Machine-learning estimates, not calculations

| Crystal | Symmetry | System | Method | Remark | Result |
|---|---|---|---|---|---|
| theta-Al2O3 | C2/m, #12 | Na_Al-O_i pair | ML-estimated HSE06 hybrid DFT | shallow levels aren't counted | transition level above valence band (0/-1) 1.84 eV |
| cubic Sc2O3 | Ia-3 | Al on Sc's site next to P on O's site | estimated HSE06 hybrid DFT | shallow levels aren't counted | transition level above valence band (+1/-1) 2.84 eV |
| cuprite Cu2O | - | I_O-W_Cu pair | ML-HSE06 hybrid DFT | shallow levels aren't counted | transition level above valence band (0/-1) 1.88 eV |
| 4H-SiC | P63mc, #186 | Ti_Si-Zn_Si pair | ML-predicted HSE06 hybrid DFT | shallow levels aren't counted | transition level above valence band (-1/-2) 1.04 eV |
| ordered Hf0.5Zr0.5O2 | Pc, #7 | Ag_Zr-Y_Zr pair, an ordered alloy | estimated HSE06 hybrid DFT | shallow levels aren't counted | transition level above valence band (0/-1) 0.89 eV |
| wurtzite GaN | - | Ga_i-H_i pair | ML-predicted HSE06 hybrid DFT | shallow levels aren't counted | transition level above valence band (+2/0) 2.55 eV |
| zircon-type ZrSiO4 | - | Mn_Zr-Sc_Si pair | ML-HSE06 hybrid DFT | shallow levels aren't counted | transition level above valence band (+2/+1) 0.21 eV |
| quartz (SiO2) | P3221, #154 | Mg_Si-V_Si pair | ML-predicted HSE06 hybrid DFT | shallow levels aren't counted | transition level above valence band (+1/0) 1.05 eV |
| wurtzite AlN | P63mc, #186 | Ga_Al-Li_i pair | surrogate HSE06 hybrid DFT | shallow levels aren't counted | transition level above valence band (+1/-1) 5.27 eV |
| rutile GeO2 | - | Be_Ge-Mg_Ge pair | ML-predicted HSE06 hybrid DFT | shallow levels aren't counted | transition level above valence band (0/-1) 0.96 eV |
| monoclinic ZrO2 | P21/c, #14 | C_O-I_O pair | ML-estimated HSE06 hybrid DFT | shallow levels aren't counted | transition level above valence band (+7/+5) 2.29 eV |
| diamond (C) | - | Sb_C-Si_C pair | ML-estimated HSE06 hybrid DFT | shallow levels aren't counted | transition level above valence band (+1/-1) 5.03 eV |
| diamond cubic Si | - | In_Si-O_Si pair | estimated HSE06 hybrid DFT | shallow levels aren't counted | transition level above valence band (+1/0) 0.67 eV |
| fluorite CeO2 | - | F_O-Be_i pair | ML-estimated HSE06 hybrid DFT | shallow levels aren't counted | transition level above valence band (+3/+1) 2.93 eV |
| CuAu-I ordered In0.5Ga0.5As | - | Ta_In-Cr_i pair, an ordered alloy | ML-HSE06 hybrid DFT | shallow levels aren't counted | transition level above valence band (+2/+1) 0.28 eV |
| wurtzite BeO | - | F_O-Na_i pair | ML-HSE06 hybrid DFT | shallow levels aren't counted | transition level above valence band (0/-2) 8.01 eV |
| cubic BAs | F-43m, #216 | Ti_B-V_As pair | estimated HSE06 hybrid DFT | shallow levels aren't counted | transition level above valence band (+1/0) 0.25 eV |
| zinc-blende GaSb | - | Ta_Ga-H_i pair | ML-predicted HSE06 hybrid DFT | shallow levels aren't counted | transition level above valence band (+1/-1) 0.51 eV |
| zinc-blende Si0.5Ge0.5 | F-43m, #216 | Ta_Si-O_i pair, an ordered alloy | ML-HSE06 hybrid DFT | shallow levels aren't counted | transition level above valence band (+1/0) 0.76 eV |
| beta-Ga2O3 | C2/m, #12 | Mn_i-O_i pair | ML-predicted HSE06 hybrid DFT | shallow levels aren't counted | transition level above valence band (+3/+2) 1.23 eV |
| sinoite (Si2N2O) | - | As_N-Sc_Si pair | ML-predicted HSE06 hybrid DFT | shallow levels aren't counted | transition level above valence band (+1/0) 1.57 eV |
| monoclinic HfO2 | - | P_Hf-Co_i pair | estimated HSE06 hybrid DFT | shallow levels aren't counted | transition level above valence band (+4/+3) 1.31 eV |
| zinc-blende GaAs | F-43m | Te on As's site next to interstitial Cl | surrogate HSE06 hybrid DFT | shallow levels aren't counted | transition level above valence band (+2/0) 0.35 eV |
| HfSiO4 | I41/amd, #141 | O_Si-Re_Hf pair | ML-estimated HSE06 hybrid DFT | shallow levels aren't counted | transition level above valence band (-5/-6) 6.97 eV |